Estimated by a model fitted to DFT

compound  symmetry  system  method  remark  result
C  Fd-3m  As on C's site next to interstitial Be  ML-estimated hybrid DFT (HSE06)  -  pair binding energy (positive means attraction) for Fermi energy at the conduction band edge 1.04 eV
HfZrO4 (hafnium zirconate)  Pc, monoclinic  In-N pair (In_Hf–N_O), an ordered alloy  ML-predicted hybrid DFT (HSE06)  shallow levels aren't counted  double donor level (+1/+2) above E_v 1.96 eV